Estimates for ideal, clean interfaces

Pa-3 SrN2O6(100) on I-4 ZnAl2Se4(001) / ML-estimated r²SCAN+rVV10 / work of separation W_sep: 0.43 J m⁻²
cubic KZnF3 (110) on monoclinic TiS3 (001) / ML-estimated r²SCAN+rVV10 / work of separation W_sep: 0.24 J m⁻²
hexagonal AuSn (10-10) on hexagonal NdGa2 (10-11) / ML-estimated r²SCAN+rVV10 / work of separation W_sep: 1.81 J m⁻²
P63/mmc Tl(10-11) on F-43m GaSb(110) / ML-estimated r²SCAN+rVV10 (remark: this method failed a lab check: work of separation) / work of separation W_sep: 0.61 J m⁻²
cubic ZrB12 (111) on γ-AgI (110) / ML-estimated r²SCAN+rVV10 (remark: this method failed a lab check: work of separation) / work of separation W_sep: 0.92 J m⁻²
Cmcm ScGe(010) on P3121 BaZnO2(10-10) / ML-estimated r²SCAN+rVV10 (remark: this method failed a lab check: work of separation) / work of separation W_sep: 1.61 J m⁻²
C15 ZrW2 (111) on hexagonal Ti (0001) / ML-estimated r²SCAN+rVV10 / work of separation W_sep: 5.68 J m⁻²
I4/mcm W5Si3(110) on P63/mmc PdTe(10-10) / ML-estimated r²SCAN+rVV10 / work of separation W_sep: 2.64 J m⁻²
hexagonal PtSb (10-10) on orthorhombic CrB (010) / ML-estimated r²SCAN+rVV10 / work of separation W_sep: 2.53 J m⁻²
cubic CoSi (100) on orthorhombic Cu3Sn (021) / ML-estimated r²SCAN+rVV10 / work of separation W_sep: 2.39 J m⁻²
bcc Mo (110) on monoclinic La2Si2O7 (011) / ML-estimated r²SCAN+rVV10 (remark: this method failed a lab check: work of separation) / work of separation W_sep: 0.99 J m⁻²
cubic Laves phase PrPt2 (111) on fcc Pt (110) / ML-estimated r²SCAN+rVV10 / work of separation W_sep: 4.68 J m⁻²